Calculated results with some random noise added

Q: What does approximate hybrid DFT (HSE06) give for Ti on Si's site next to a vacancy of C in 4H-SiC (space group P63mc)?
A: The complex binding energy (positive means attraction) for Ti_{Si}× + V_{C}• ⇌ (Ti_{Si}-V_{C})• is 1.36 eV.

Q: What does approximate hybrid DFT (HSE06) give for Mg on Ti's site next to interstitial H in rutile TiO2 (space group P42/mnm) (remark: sensitive to the host's soft mode; the host may rearrange around Mg_Ti–H_i(+1))?
A: The (+/-) transition level above the valence band is 0.76 eV.

Q: What does approximate hybrid DFT (HSE06) give for a nearest-neighbor Hᵢ–V_{O} pair in hafnon (hafnium orthosilicate)?
A: The (-/2-) double acceptor level above the valence band is 5.97 eV.

Q: What does approximate hybrid DFT (HSE06) give for the N_{O} defect in monoclinic zirconium dioxide?
A: The (5+/4+) transition level above the valence band is 0.51 eV.

Q: What does approximate hybrid DFT (HSE06) give for a nearest-neighbor Sc_{Hf}–N_{O} pair in ordered Hf₀.₅Zr₀.₅O₂ (space group Pc, monoclinic) (an ordered alloy)?
A: The complex binding energy (positive means attraction) for N_{O}′ + Sc_{Hf}′ ⇌ (N_{O}-Sc_{Hf})′′ is -0.16 eV.

Q: What does approximate hybrid DFT (HSE06) give for a nearest-neighbor Ti_{Hf}–Si_{Hf} pair in m-hafnia?
A: The complex binding energy (positive means attraction) for Si_{Hf}• + Ti_{Hf}× ⇌ (Si_{Hf}-Ti_{Hf})• is -0.02 eV.

Task: estimate the approximate hybrid DFT (HSE06) result for Si on Al's site next to a vacancy of N in wurtzite AlN (space group P63mc).
Answer: (2+/+) double donor level below the conduction band 2.92 eV

Q: What does approximate hybrid DFT (HSE06) give for Fᵢ migration in rutile germania (q=+1)?
A: The migration barrier Em in the [1 1̄ 0] direction is 2.08 eV.

Q: What does approximate hybrid DFT (HSE06) give for Ga vacancy in zinc-blende GaP (space group F-43m) (remark: v_Ga can rearrange into a lower defect)?
A: The (-/2-) double acceptor level above the valence band is 1.11 eV.

Q: What does approximate hybrid DFT (HSE06) give for Y on Ca's site next to a vacancy of F in CaF2 (space group Fm-3m)?
A: The complex binding energy (positive means attraction) for Y_{Ca}• + V_{F}′ ⇌ (Y_{Ca}-V_{F})× is 0.99 eV.

Q: What does approximate hybrid DFT (HSE06) give for a nearest-neighbor Cᵢ–N_{Si} pair in silicon?
A: The complex binding energy (positive means attraction) for neutral pair from neutral constituents is 3.57 eV.

Task: estimate the approximate hybrid DFT (HSE06) result for a nearest-neighbor V_{Al}–Si_{Al} pair in aluminum arsenide (remark: Si_Al–v_Al can rearrange into a lower defect; v_Al can rearrange into a lower defect).
Answer: complex binding energy (positive means attraction) for Si_{Al}• + V_{Al}× ⇌ (Si_{Al}-V_{Al})• -0.28 eV

Task: estimate the approximate DFT (r2SCAN) result for Clᵢ migration in bixbyite indium(III) oxide (q=-1).
Answer: barrier to long-range migration in three dimensions 1.66 eV

Task: estimate the approximate hybrid DFT (HSE06) result for a nearest-neighbor O_{C}–B_{C} pair in cubic diamond (carbon).
Answer: complex binding energy (positive means attraction) for B_{C}′ + O_{C}•• ⇌ (B_{C}-O_{C})• 3.84 eV

Q: What does approximate hybrid DFT (HSE06) give for a nearest-neighbor Mn_{Ga}–B_{Ga} pair in gallium(III) nitride?
A: The (+/0) donor level above the valence band is 1.16 eV.

Task: estimate the approximate hybrid DFT (HSE06) result for F on O's site next to Sr on La's site in hexagonal La2O3 (space group P-3m1) (remark: a level of F_O(0) may be missing).
Answer: complex binding energy (positive means attraction) for neutral pair from neutral constituents 4.42 eV

Q: What does approximate hybrid DFT (HSE06) give for a nearest-neighbor Sn_{In}–Sn_{In} pair in indium(III) phosphide?
A: The complex binding energy (positive means attraction) for Sn_{In}• + Sn_{In}• ⇌ (Sn_{In}-Sn_{In})•• is -0.49 eV.

Q: What does approximate DFT (r2SCAN) give for Al migration by the interstitial mechanism in Si3N4 (space group P63/m) (β-phase, charge +1)?
A: The migration barrier Em in the [0 0 1] direction is 0.71 eV.

Task: estimate the approximate hybrid DFT (HSE06) result for the Fᵢ defect in germanium.
Answer: (+/-) transition level below the conduction band 0.64 eV

Task: estimate the approximate DFT (r2SCAN) result for Pᵢ migration in θ-aluminum oxide (q=-1) (remark: The lowest form's or the saddle's largest moves, in the smaller cell and then in HSE06, add up to over 0.8 Å, so HSE06's value is less sure).
Answer: migration barrier Em in the [0 1 0] direction 0.7 eV

Task: estimate the approximate hybrid DFT (HSE06) result for a nearest-neighbor Zr_{Y}–Ge_{Y} pair in cubic yttria (space group Ia3̄, cubic).
Answer: (2+/0) transition level below the conduction band 2.15 eV

Q: What does approximate hybrid DFT (HSE06) give for a nearest-neighbor V_{S}–V_{Mo} pair in 2H-molybdenum disulphide (remark: a lower state of v_Mo–v_S(-1) may be missing)?
A: The (-/2-) double acceptor level above the valence band is 1.12 eV.

Q: What does approximate DFT (r2SCAN) give for vacancy-mediated Ru diffusion on the Pt sublattice in platinum (remark: The final single points moved r2SCAN's barrier by -0.27 eV, so it depends on the k-points, or on which electronic state a run finds)?
A: The barrier to long-range migration in three dimensions is 1.69 eV.

Task: estimate the approximate hybrid DFT (HSE06) result for a nearest-neighbor Si_{Ga}–In_{Ga} pair in gallium(III) arsenide.
Answer: complex binding energy (positive means attraction) for EF at midgap -0.27 eV